Surrogate-model predictions

film of tetragonal WSi<sub>2</sub>(001) on trigonal NiTe<sub>2</sub>(0001) | ML-estimated r2SCAN+rVV10 | interface separation energy 1.19 J m⁻²
film of cubic V<sub>3</sub>Sb(100) on cubic TaC(100) | ML-estimated r2SCAN+rVV10 | interface separation energy 2.91 J m⁻²
Pmmn CuTe(001) on I41/amd YPO4(110) | ML-estimated r2SCAN+rVV10 (remark: this method failed a lab check: work of separation) | interface separation energy 0.24 J m⁻²
film of mullite-type Bi<sub>2</sub>Al<sub>4</sub>O<sub>9</sub>(100) on perovskite PrScO<sub>3</sub>(001) | ML-estimated r2SCAN+rVV10 | interface separation energy 0.91 J m⁻²